Neural-network predictions for real and hypothetical materials

Rb<sub>2</sub>CaI<sub>2</sub>Br<sub>2</sub> (space group I4/mmm, no. 139) / ML-r2SCAN+rVV10 / hole effective mass in the ab plane 2.95 m_0